Within ML-r2SCAN meta-GGA, Na6Mn2Zn9Si3S20 [Pc] is found to have a mean electron mass of 0.58 electron masses.
Within ML-r2SCAN meta-GGA, SrIrO4 [P-1] is found to have a mean electron mass of 8.0 electron masses.
Within ML-r2SCAN meta-GGA, Ga2TeSe2 [Ibam] is found to have a mean electron mass of 0.33 electron masses.
K5Ti3Mn3VCl24 [P1] was studied in ML-r2SCAN+U+rVV10, where its mean electron mass equals 16.7 electron masses.
Within ML-r2SCAN meta-GGA, Na4Np3Ta3ZnN12 [C2/c] is found to have a mean electron mass of 3.3 electron masses.
Within ML-r2SCAN meta-GGA, MgCa2In6O12 [P-6] is found to have a mean electron mass of 0.29 electron masses.
Within ML-r2SCAN+rVV10, C5H5SrN6O [P21/c] is found to have a mean electron mass of 8.3 electron masses.
Within ML-r2SCAN+rVV10, Nb3SBr6Cl [Cm] is found to have a mean electron mass of 3.4 electron masses.
Within ML-r2SCAN+rVV10, CsBiTeSe [C2/c] is found to have a mean electron mass of 0.31 electron masses.
BaCaBiF [P4/nmm] was studied in ML-r2SCAN+rVV10, where its mean electron mass equals 0.48 electron masses.
Within ML-r2SCAN meta-GGA, Pa3Nb2O12F [Cm] is found to have a mean electron mass of 10.1 electron masses.
Li4FeOsO6 [Cm] was studied in ML-r2SCAN meta-GGA, where its mean electron mass equals 6.4 electron masses.
Within ML-r2SCAN+rVV10, Rb4PbU3S12 [C2/m] is found to have a mean electron mass of 11.0 electron masses.
Within ML-r2SCAN meta-GGA, Ba2CuWO6 [I4/mmm] is found to have a mean electron mass of 3.5 electron masses.
Within ML-r2SCAN+rVV10, SrCaAl2Si2N6 [Pm] is found to have a mean electron mass of 0.82 electron masses.
Within ML-r2SCAN+rVV10, C18H10P2O [Cmcm] is found to have a mean electron mass of 3.7 electron masses.